# Properties predicted by machine learning for possibly hypothetical materials (not first-principles results)

With ML-r²SCAN, we obtain for Tc3Rh on amorphous ZrO2 with 4.5 O/nm² between them (remark: a learned potential made the glass) an unrelaxed interfacial separation energy per unit area of 2.7 J m-2.

Calculations on an Ir3Sc gate on a-SiO2 with ML-r²SCAN (remark: a learned potential made the glass) yield an unrelaxed interfacial separation energy per unit area of 1.7 J m-2.

With ML-r²SCAN, we obtain for an OsSc gate on a-HfSiO4 (remark: a learned potential made the glass) an unrelaxed interfacial separation energy per unit area of 2.7 J m-2.

Calculations on Pd3Bi on amorphous Al2O3 with 2 O/nm² between them with ML-r²SCAN (remark: a learned potential made the glass) yield an unrelaxed interfacial separation energy per unit area of 1.4 J m-2.

With ML-r²SCAN, we obtain for a largely disordered HfNi gate on a-Al2O3 (remark: a learned potential made the glass) an unrelaxed interfacial separation energy per unit area of 4.1 J m-2.

With ML-r²SCAN, we obtain for a largely disordered AuLa gate on a-HfO2 (remark: a learned potential made the glass) an unrelaxed interfacial separation energy per unit area of 3.3 J m-2.

With ML-r²SCAN, we obtain for a NZn gate on a-ZrO2, interfacial oxygen 7 nm⁻² (remark: a learned potential made the glass) an unrelaxed interfacial separation energy per unit area of 3.4 J m-2.

With ML-r²SCAN, we obtain for a crystalline Pt3NbN4 gate on a-ZrO2, interfacial oxygen 2 nm⁻² (remark: a learned potential made the glass) an unrelaxed interfacial separation energy per unit area of 3.2 J m-2.

Calculations on a crystalline Ir3Tc gate on a-Al2O3, interfacial oxygen 7 nm⁻² with ML-r²SCAN (remark: a learned potential made the glass) yield an unrelaxed interfacial separation energy per unit area of 1.4 J m-2.

With ML-r²SCAN, we obtain for Lu3Au on amorphous SiO2 (remark: a learned potential made the glass) an unrelaxed interfacial separation energy per unit area of 3.1 J m-2.

Calculations on a crystalline Sc3Nb gate on a-Al2O3, interfacial oxygen 7 nm⁻² with ML-r²SCAN (remark: a learned potential made the glass) yield an unrelaxed interfacial separation energy per unit area of 2.7 J m-2.

With ML-r²SCAN, we obtain for Pt3Cu on amorphous HfSiO4 (remark: a learned potential made the glass) an unrelaxed interfacial separation energy per unit area of 0.9 J m-2.

With ML-r²SCAN, we obtain for a Ba3Ir gate on a-SiO2 (remark: a learned potential made the glass) an unrelaxed interfacial separation energy per unit area of 2.3 J m-2.

With ML-r²SCAN, we obtain for an AuSr gate on a-ZrO2 (remark: a learned potential made the glass) an unrelaxed interfacial separation energy per unit area of 2.2 J m-2.

Calculations on a crystalline NbTaC2 gate on a-HfSiO4 with ML-r²SCAN (remark: a learned potential made the glass) yield an unrelaxed interfacial separation energy per unit area of 1.2 J m-2.

Calculations on a HfMg gate on a-HfO2 with ML-r²SCAN (remark: a learned potential made the glass) yield an unrelaxed interfacial separation energy per unit area of 2.4 J m-2.

Calculations on a Pt3W gate on a-ZrO2 with ML-r²SCAN (remark: a learned potential made the glass) yield an unrelaxed interfacial separation energy per unit area of 1.9 J m-2.

Calculations on Sn3Pt on amorphous SiO2 with ML-r²SCAN (remark: a learned potential made the glass) yield an unrelaxed interfacial separation energy per unit area of 0.0 J m-2.

Calculations on a crystalline Ni3Mo gate on a-HfO2, interfacial oxygen 4.5 nm⁻² with ML-r²SCAN (remark: a learned potential made the glass) yield an unrelaxed interfacial separation energy per unit area of 2.9 J m-2.

With ML-r²SCAN, we obtain for an Y3Ba gate on a-Al2O3 (remark: a learned potential made the glass) an unrelaxed interfacial separation energy per unit area of 3.0 J m-2.

With ML-r²SCAN, we obtain for a BiTi gate on a-Al2O3 (remark: a learned potential made the glass) an unrelaxed interfacial separation energy per unit area of 0.5 J m-2.

With ML-r²SCAN, we obtain for a Sb3Re gate on a-Al2O3 (remark: a learned potential made the glass) an unrelaxed interfacial separation energy per unit area of 0.2 J m-2.

Calculations on a LaTc gate on a-HfO2 with ML-r²SCAN (remark: a learned potential made the glass) yield an unrelaxed interfacial separation energy per unit area of 2.7 J m-2.

With ML-r²SCAN, we obtain for a Sc3Mg gate on a-HfO2, interfacial oxygen 2 nm⁻² (remark: a learned potential made the glass) an unrelaxed interfacial separation energy per unit area of 3.9 J m-2.